Estimates from a network trained on simulations for possibly hypothetical materials (not simulated directly):

When MgGa5Ni7Au4 in P2 is calculated with ML-r2SCAN meta-GGA, the modulus of rigidity (G) is 38.8 GPa.
We ran ML-r2SCAN meta-GGA on Ni5Au3 in Cmmm and found that its enthalpy of formation is 0.13 eV/atom.
When K3Na3SnSe3S2 in Pmc21 is calculated with ML-DD-r2SCANH with spin-orbit coupling, the estimated band gap is 3.58 eV.
When a crystalline NbAlN2 gate electrode on HfSiO4, with 4.5 O/nm² at the interface is calculated with ML-r2SCAN meta-GGA (remark: a learned potential made the glass), the work of adhesion W_ad for rigid separation is 3.58 J/m2.